RbTi₈CdN₅ (space group C2/m, No. 12), (111̄) slab by ML-DFT-r2SCAN → γ_surf 1.27 J m⁻²
La₃AuGeS₇ (space group P6₃, No. 173), interchange of one Au atom and one Ge atom, charge: 0 by ML-DFT-r2SCAN → site-exchange energy for two neighboring atoms 2.88 eV
Sr₂RhCo₃Ge₄ (space group P4̄m2, No. 115) by ML-DFT-r2SCAN → intraband plasma frequency 2.61 eV
C10Br8N6Bi2Zn (space group Cmce) by ML-DFT-HSE06 → estimated band gap 3.44 eV
Nd3FeGaS7 (space group P6_3), Nd-on-Fe antisite defect, optimal growth conditions for forming the defect by ML-r2SCAN with HSE06 band edges (remark: further charges may be stable) → formation energy with the Fermi level at midgap 1.86 eV
a-Si–B–Ga–O (20.5 at.% Si, 8.3 at.% B, 7.2 at.% Ga and 64.1 at.% O) by ML-r2SCAN+rVV10 (remark: a learned potential made the glass) → modulus of elasticity in tension 53 GPa
HgBeSe₂ (space group P4₁2₁2, No. 92) by ML-r2SCAN and r2SCAN+rVV10 → static k value 14.0
WMoS4 (space group P-3m1), Yb on W's site, in the growth that favours it most by ML-r2SCAN+rVV10 with HSE06 band edges (remark: further charges may be stable) → formation energy with the Fermi level at midgap 3.59 eV
Ba2Mg3Ni3O8 (space group P1), O vacancy, in the growth that favours it most by ML-r2SCAN with HSE06 band edges (remark: further charges may be stable) → formation energy with the Fermi level at midgap 1.45 eV
CsRbHfF₆ (space group P6̄2m, No. 189), at 300 K by ML-DFT-r2SCAN → phonon thermal conductivity of the isotopically pure crystal 0.76 W m-1 K-1
SrMg3SiN4 (space group I41/a), As on Si's site by ML-DFT-HSE06 (remark: further charges may be stable) → transition level ε(1+/0) measured from the VBM 3.19 eV
K₆OSe₂ (space group Cmce, No. 64) by ML-r2SCAN+U and PBEsol+U → static k value 9.0
K3NbO4 (space group P-1), W on Nb's site by ML-r2SCAN with HSE06 band edges (remark: further charges may be stable) → transition level ε(1+/0) measured from the VBM 4.20 eV
amorphous SiO₂–HfO₂ dielectric stack incorporating a layer of Ti–Lu–O with cation fractions of 75% Ti and 25% Lu by ML-DFT-r2SCAN (remark: a learned potential made the glass; this method failed a lab check; the HfO2 is largely crystalline) → ΔV_th -0.063 V
Pt(111) deposited on SnS₂(0001) by ML-r2SCAN+rVV10 (remark: this method failed a lab check) → interface separation energy 1.35 J m⁻²
Mg₂CdWO₆ (space group P2₁, No. 4), at 300 K by ML-DFT-r2SCAN → phonon thermal conductivity of the isotopically pure crystal 3.4 W m-1 K-1
I4/mmm Sr4P2O(101) on P63/mmc LaSeF(0001) by ML-r2SCAN+rVV10 with HSE06 band edges → valence-band edge of Sr₄P₂O above that of LaSeF 1.33 eV
ErPt₂Sn (space group P6₃/mmc, No. 194) by ML-DFT-r2SCAN → intraband plasma frequency 4.90 eV
bilayer Nb3IrS8 by ML-r2SCAN+rVV10 (remark: this method failed a lab check) → separation work 0.354 J m⁻²
Hf2Ga on GaAs(001) by ML-DFT-r2SCAN → interface energy 0.22 J m⁻²
palladium monocarbide (space group P3m1, No. 156), interchange of one C atom and one Pd atom, charge: 0 by ML-DFT-r2SCAN → site-exchange energy for two neighboring atoms 4.62 eV
MgBr₂(0001)/HfGeO₄(112) interface by ML-r2SCAN+rVV10 with HSE06 band edges → valence-band edge of MgBr₂ above that of HfGeO₄ 0.82 eV
monolayer SnO on Au(100) by ML-r2SCAN+rVV10 → energy per unit area to separate the interface into unrelaxed slabs 1.31 J m⁻²
amorphous Te43Pb33Nb19Si5 oxide by ML-DFT-r2SCAN (remark: a learned potential made the glass) → ε_s 22.1